Surrogate-model predictions

Formula & Method & Work of separation [J m⁻²] \\
\hline
NaYS₂ (101̄4)/Bi₂OS₂ (001) & surrogate r2SCAN+rVV10 & 0.81 \\
P-4m2 HgCdTe2(100) [zincblende (110)] on F-43m HoNiSb(110) & surrogate r2SCAN+rVV10 & 1.54 \\